Formula, Symmetry, System, Theory, Remark, Result
carborundum, "P63mc, hexagonal", substitutional nitrogen on the carbon site (N_C), ML-hybrid DFT (HSE06), further charges may be stable, transition level above valence band (+1/0) 2.9 eV
Gd3BiO6, C2/m, -, "an ML model of a calculation of effective masses (r2SCAN on HSE06's structure, without spin-orbit coupling)", -, mean hole mass 1.4 mₑ
Ir2MnBr6, "P3, trigonal", -, ML-DFT (r2SCAN), -, bulk modulus 17 GPa
NiFe3Si4, "R3, rhombohedral", -, ML-DFT (r2SCAN), -, estimated band gap 0.0 eV
"KTaO3/PbZrO3 heterojunction, pseudomorphic on KSbO3(001)", -, -, an ML model of a dielectric-dependent hybrid with spin–orbit coupling, this method failed a lab check, hole barrier from the first layer into the second -1.0 eV
Ag2AsSbS4, "P1, triclinic", -, ML-r2SCAN+rVV10, without LO-TO splitting, top optical phonon 364 cm⁻¹
Au12Ir6Zn9TiMg8, "Immm, orthorhombic", -, ML-DFT (r2SCAN), -, plasma frequency 4.0 eV
GaNi3CoGe3, "R3, rhombohedral", -, ML-DFT (r2SCAN), -, shear modulus 64 GPa
AuAg3Na2O4, "C2/m, monoclinic", -, ML-DFT (r2SCAN), -, mean electron mass 0.9 electron masses
YZnPO, P4/nmm, "P vacancy, in the growth that favours it most", ML-r2SCAN with HSE06 band edges, further charges may be stable, formation energy with Fermi level in mid gap 1.3 eV
IrZr/Al2O3 interface, -, -, ML-DFT (r2SCAN), a learned potential made the glass, unrelaxed work of separation 3.0 J/m²
Sr7Cu4Tc6O21, P212121, (001) surface, ML-r2SCAN+U, -, surface energy 1.2 J/m²